Machine-learning estimates, not calculations

Fm-3m ScSb(100)/R-3m Pt3Te4(0001) interface by ML-r2SCAN+rVV10 → ideal work of separation 0.46 J/m²
P63/mmc Be(0001) on R-3m La2GeI2(0001) by ML-r2SCAN+rVV10 (remark: this method failed a lab check: work of separation) → ideal work of separation 0.27 J/m²
Fm-3m LaSe(100)/F-43m GaSb(100) interface by ML-r2SCAN+rVV10 (remark: this method failed a lab check: work of separation) → ideal work of separation 1.46 J/m²
P2_12_12_1 Ag2SiO3(011)/Fm-3m BaF2(110) interface by ML-r2SCAN+rVV10 → ideal work of separation 1.03 J/m²
Imm2 Cu2GeTe3(010)/Pm-3m ScRh3(100) interface by ML-r2SCAN+rVV10 → ideal work of separation 2.51 J/m²
Fm-3m CaF2(111)/R-3m AgInO2(01-12) interface by ML-r2SCAN+rVV10 → ideal work of separation 0.71 J/m²
Pm-3m ScAl3(110)/Pm-3m VIr3(100) interface by ML-r2SCAN+rVV10 → ideal work of separation 4.62 J/m²
P6_3/mmc Pm(0001)/C2/m As2Te3(001) interface by ML-r2SCAN+rVV10 (remark: this method failed a lab check: work of separation) → ideal work of separation 2.6 J/m²